{"compound": "hexagonal Y10FeAl3", "space_group": "P63/mmc", "method": "ML-r2SCAN", "modulus of rigidity (G) [GPa]": 29}